Al (111) [Fm-3m] covered by BaAgSb (10-10) [P6$_{3}$/mmc], fit 4
functional: ML-r²SCAN+rVV10
remark: this method failed a lab check
ideal work of separation (W$_{sep}$): 0.89 J m⁻²

Al$_{2}$O$_{3}$ (01-12) [R-3c] covered by CsCl (110) [Pm-3m], fit 2
functional: ML-r²SCAN+rVV10
remark: this method failed a lab check
ideal work of separation (W$_{sep}$): 0.49 J m⁻²

AlN (10-10) [P6$_{3}$mc] covered by Hf$_{3}$AlN (010) [Cmcm]
functional: ML-r²SCAN+rVV10
remark: this method failed a lab check
ideal work of separation (W$_{sep}$): 3.21 J m⁻²

RbNdS$_{2}$ (0001) [R-3m] covered by TaN (10-10) [P-6m2]
functional: ML-r²SCAN+rVV10
remark: this method failed a lab check
ideal work of separation (W$_{sep}$): 0.36 J m⁻²

CdTe (110) [F-43m] covered by YF$_{3}$ (010) [Pnma]
functional: ML-r²SCAN+rVV10
remark: this method failed a lab check
ideal work of separation (W$_{sep}$): 0.25 J m⁻²

ThSe$_{2}$ (101) [Pnma] covered by Pt$_{2}$Ge$_{3}$ (100) [Pnma]
functional: ML-r²SCAN+rVV10
remark: this method failed a lab check
ideal work of separation (W$_{sep}$): 1.20 J m⁻²

Mg$_{2}$Sn (110) [Fm-3m] covered by RbF (100) [Fm-3m]
functional: ML-r²SCAN+rVV10
remark: this method failed a lab check
ideal work of separation (W$_{sep}$): 0.51 J m⁻²

NbP (001) [I4$_{1}$md] covered by Nb (100) [Im-3m], fit 3
functional: ML-r²SCAN+rVV10
remark: this method failed a lab check
ideal work of separation (W$_{sep}$): 4.52 J m⁻²

BaO$_{2}$ (110) [I4/mmm] covered by Ti$_{2}$InN (0001) [P6$_{3}$/mmc], fit 3
functional: ML-r²SCAN+rVV10
remark: this method failed a lab check
ideal work of separation (W$_{sep}$): 5.52 J m⁻²

InGaP$_{2}$ (001) [P-4m2] [zincblende (100)] covered by V$_{3}$Sn (100) [Pm-3n]
functional: ML-r²SCAN+rVV10
remark: this method failed a lab check
ideal work of separation (W$_{sep}$): 2.81 J m⁻²

Mo (110) [Im-3m] covered by CoAl (100) [Pm-3m]
functional: ML-r²SCAN+rVV10
remark: this method failed a lab check
ideal work of separation (W$_{sep}$): 5.79 J m⁻²

CdSe (10-10) [P6$_{3}$mc] covered by InVO$_{4}$ (011) [Cmcm]
functional: ML-r²SCAN+rVV10
remark: this method failed a lab check
ideal work of separation (W$_{sep}$): 0.59 J m⁻²

NiS (100) [Fm-3m] covered by Hf$_{2}$S (0001) [P6$_{3}$/mmc]
functional: ML-r²SCAN+rVV10
remark: this method failed a lab check
ideal work of separation (W$_{sep}$): 4.12 J m⁻²

Fm-3m ThSe(100) on Fm-3m SrTe(100)
functional: ML-r²SCAN+rVV10
remark: this method failed a lab check
ideal work of separation (W$_{sep}$): 0.62 J m⁻²

AlP (100) [F-43m] covered by Er$_{2}$O$_{2}$Se (01-11) [P-3m1]
functional: ML-r²SCAN+rVV10
remark: this method failed a lab check
ideal work of separation (W$_{sep}$): 1.29 J m⁻²

La$_{4}$Ti$_{3}$O$_{12}$ (10-14) [R-3] covered by Ta$_{2}$Si (101) [I4/mcm]
functional: ML-r²SCAN+rVV10
remark: this method failed a lab check
ideal work of separation (W$_{sep}$): 2.04 J m⁻²

HoAuSn (110) [F-43m] covered by SiS$_{2}$ (110) [Ibam], fit 2
functional: ML-r²SCAN+rVV10
remark: this method failed a lab check
ideal work of separation (W$_{sep}$): 0.46 J m⁻²

CsICl$_{2}$ (01-12) [R-3m] covered by W (110) [Im-3m]
functional: ML-r²SCAN+rVV10
remark: this method failed a lab check
ideal work of separation (W$_{sep}$): 2.05 J m⁻²

Sb$_{2}$S$_{3}$ (100) [Pnma] covered by CuAl$_{2}$ (211) [I4/mcm]
functional: ML-r²SCAN+rVV10
remark: this method failed a lab check
ideal work of separation (W$_{sep}$): 0.89 J m⁻²

TiB$_{2}$ (10-12) [P6/mmm] covered by Ag (111) [Fm-3m]
functional: ML-r²SCAN+rVV10
remark: this method failed a lab check
ideal work of separation (W$_{sep}$): 2.55 J m⁻²

Im-3m Ta(100) on C2 Ni5Ge3(110)
functional: ML-r²SCAN+rVV10
remark: this method failed a lab check
ideal work of separation (W$_{sep}$): 4.61 J m⁻²

ZnCr$_{2}$O$_{4}$ (100) [Fd-3m] covered by CdSnAs$_{2}$ (100) [I-42d], fit 2
functional: ML-r²SCAN+rVV10
remark: this method failed a lab check
ideal work of separation (W$_{sep}$): 1.45 J m⁻²

P63/mmc Re(10-10) on P4/nmm Ba2OTe(001)
functional: ML-r²SCAN+rVV10
remark: this method failed a lab check
ideal work of separation (W$_{sep}$): 1.18 J m⁻²

BiGaO$_{3}$ (100) [Pcca] covered by CsICl$_{2}$ (10-11) [R-3m]
functional: ML-r²SCAN+rVV10
remark: this method failed a lab check
ideal work of separation (W$_{sep}$): 0.48 J m⁻²

InS (010) [Pnnm] covered by Mo (111) [Im-3m], fit 3
functional: ML-r²SCAN+rVV10
remark: this method failed a lab check
ideal work of separation (W$_{sep}$): 2.89 J m⁻²

Ru (0001) [P6$_{3}$/mmc] covered by Ti$_{2}$O (0001) [P-3m1], fit 2
functional: ML-r²SCAN+rVV10
remark: this method failed a lab check
ideal work of separation (W$_{sep}$): 5.72 J m⁻²

C2/m Lu2Si2O7(110) on Pnnm RuAs2(001)
functional: ML-r²SCAN+rVV10
remark: this method failed a lab check
ideal work of separation (W$_{sep}$): 1.00 J m⁻²

Al$_{2}$O$_{3}$ (0001) [R-3c] covered by Nb$_{3}$Se$_{4}$ (10-10) [P6$_{3}$/m], fit 3
functional: ML-r²SCAN+rVV10
remark: this method failed a lab check
ideal work of separation (W$_{sep}$): 1.10 J m⁻²

GaAs (110) [F-43m] covered by Sr$_{3}$P$_{4}$ (010) [Fdd2]
functional: ML-r²SCAN+rVV10
remark: this method failed a lab check
ideal work of separation (W$_{sep}$): 0.78 J m⁻²

Pmn21 Cu2MgSiS4(010) on Fm-3m Au(100)
functional: ML-r²SCAN+rVV10
remark: this method failed a lab check
ideal work of separation (W$_{sep}$): 0.94 J m⁻²

Y$_{2}$GeO$_{5}$ (110) [C2/c] covered by Ir (110) [Fm-3m]
functional: ML-r²SCAN+rVV10
remark: this method failed a lab check
ideal work of separation (W$_{sep}$): 1.72 J m⁻²

Cu (100) [Fm-3m] covered by Ba$_{5}$Ta$_{4}$O$_{15}$ (0001) [P-3m1], fit 2
functional: ML-r²SCAN+rVV10
remark: this method failed a lab check
ideal work of separation (W$_{sep}$): 0.81 J m⁻²